{"formula": "Cr19GeRhAuS33", "sg": "I-4m2", "xc": "ML-r2SCAN", "absorption of a small sphere in water (700 to 1350 nm) [μm²/μm³]": 3.60}
{"formula": "orthorhombic Pt4BiFe9In", "sg": "Amm2", "xc": "ML-r2SCAN", "absorption of a small sphere in water (700 to 1350 nm) [μm²/μm³]": 4.47}
{"formula": "rhombohedral TiInTe2", "sg": "R3m", "xc": "ML-r2SCAN+rVV10", "absorption of a small sphere in water (700 to 1350 nm) [μm²/μm³]": 6.18}
{"formula": "Ca6Bi3O2", "sg": "I4/mmm", "xc": "ML-r2SCAN+rVV10", "absorption of a small sphere in water (700 to 1350 nm) [μm²/μm³]": 11.5}
{"formula": "Mn3BeN", "sg": "Pm-3m", "xc": "ML-r2SCAN", "absorption of a small sphere in water (700 to 1350 nm) [μm²/μm³]": 5.98}
{"formula": "monoclinic In6Cd5Sr", "sg": "P2/c", "xc": "ML-r2SCAN", "absorption of a small sphere in water (700 to 1350 nm) [μm²/μm³]": 2.19}
{"formula": "tetragonal Mg2Ag", "sg": "P4/mmm", "xc": "ML-r2SCAN", "absorption of a small sphere in water (700 to 1350 nm) [μm²/μm³]": 3.35}
{"formula": "monoclinic Cu2MgLa2", "sg": "C2/c", "xc": "ML-r2SCAN", "absorption of a small sphere in water (700 to 1350 nm) [μm²/μm³]": 4.58}
{"formula": "tetragonal BiZn4Au5", "sg": "P4/mmm", "xc": "ML-r2SCAN", "absorption of a small sphere in water (700 to 1350 nm) [μm²/μm³]": 2.23}
{"formula": "BaIrPdAg2", "sg": "I-4m2", "xc": "ML-r2SCAN", "absorption of a small sphere in water (700 to 1350 nm) [μm²/μm³]": 5.77}
{"formula": "tetragonal ZnRh2LaGe", "sg": "P4/nmm", "xc": "ML-r2SCAN", "absorption of a small sphere in water (700 to 1350 nm) [μm²/μm³]": 5.36}
{"formula": "tetragonal NiMnCrV", "sg": "P4/mbm", "xc": "ML-r2SCAN", "absorption of a small sphere in water (700 to 1350 nm) [μm²/μm³]": 4.09}